Approximate values from a learned model (not first-principles results)

ScIrCuSn (space group F-43m); ML-r²SCAN; phonon-limited resistivity at 300 K 42 μΩ cm
Ca3Sc12Co2PS9 (space group Cmmm); ML-PBEsol with spin–orbit coupling; phonon-limited resistivity at 300 K 71 μΩ cm
NiHf2S4 (space group P-3m1); ML-r²SCAN; phonon-limited resistivity at 300 K 88 μΩ cm
Sc3BrC (space group Pm-3m); ML-r²SCAN; phonon-limited resistivity at 300 K 67 μΩ cm